Values estimated by a neural network for possibly hypothetical materials (not first-principles results).

crystal; symmetry; system; functional; remark; result
non-crystalline SiO2-Al2O3-Lu2O3 (molar ratio 78:14:7.9); -; -; ML-r²SCAN+rVV10; a learned potential made the glass; avg. bond length 1.777 Å
ZnGaON; P4/nmm; -; ML-r2SCAN; -; lower limit of lattice thermal conductivity 1.42 W/m·K
La5Al2Sb; I4/mcm; -; ML-r2SCAN; -; Poisson's ratio 0.296
La3Bi5O8I4Br4; Cmm2; Cr on Bi's site; ML-r²SCAN+rVV10, against HSE06's band edges; -; deepest defect transition level, from the nearer of the VBM and CBM 0.77 eV
zabuyelite-structured Li2CO3(001)/Ni(111) interface; -; -; ML-r²SCAN+rVV10; -; film–substrate separation 2.43 Å
cadmium indium telluride (CdIn2Te4); #82; -; ML-r²SCAN+rVV10; -; Debye temperature from the mean lattice vibrational frequency 201 K
Sr4Bi4Se7OF4; #2; -; ML-r2SCAN; -; elastic tensor component C13 29 GPa
amorphous La62B28Ta10 oxynitride with 38% N; -; -; ML-r²SCAN+rVV10; a learned potential made the glass; cation coordination number (mean) 5.53
BTiSi2O7; #5; -; ML-r2SCAN; -; frequency of the uppermost LO branch as q → 0 1316 cm⁻¹
HgMgS2; I-42d; -; ML-r²SCAN with spin–orbit coupling; -; magnitude of the valence-band spin splitting 1.78 meV
CoP2S2O4F12; P-1; -; ML-r²SCAN+U+rVV10; -; inverse volume compressibility 16 GPa
Tl4NaH5; #166; -; ML-r²SCAN+rVV10; -; electron effective mass along c 0.33 m_e
MgCu2Te; #123; -; ML-r2SCAN; -; imaginary part of the interband dielectric function at 1 eV 7.6
K2Li2HCl3; #15; -; ML-r²SCAN+rVV10 shifted to the HSE06 gap; -; ideal solar cell efficiency η (thickness L = 0.5 μm, direct absorption) 0.0 %
VW2Hf5B2; P4/mbm; -; ML-r2SCAN; -; energy of formation including the spin-orbit interaction -0.29 eV per atom
non-crystalline Zr0.51Hf0.49O0.63N0.91; -; -; ML-r²SCAN+rVV10; a learned potential made the glass; avg. bond length 2.155 Å